Estimates, from a fitted model

Columns: ML-estimated bandgap [electron-volts]; ML-estimated Debye θ [K]
La₂NaBr₅ = 1.17 160
YMn₀.₉₅In₀.₀₅O₃ = 1.38 510
Ca2Ho2CdSeO9 = 3.88 410
Pr₃GeO₇ = 4.69 390
Ag₂Zr₂BaGeS₈ = 1.99 250
KNb₀.₈₃Ta₀.₁₇O₃ (Amm2, #38) = 3.35 430
Hg₂Sn₃F₈ = 3.54 170
Nd2NBr3 (Pbcn) = 3.15 190